Estimates for ideal, clean interfaces

Within ML-estimated r2SCAN+rVV10, Ce(111) on LaScO3(100) (orthorhombic perovskite structure) (remark: this method failed a lab check: a work of adhesion's change between two substrates) is found to have a work of separation of 1.72 J/m².